Output of a DFT surrogate for known or invented materials:

compound & space group & theory & bulk modulus B0 [GPa] \\
\hline
CdCl3Na & Pnma & ML-r²SCAN & 28.8 \\
Cu2Mg3Sn4Y & C2 & ML-r²SCAN & 63 \\
Ca3Hf2N6V & P-3m1 & ML-r²SCAN & 180 \\
AlFe3NbSc & R3m & ML-r²SCAN & 133 \\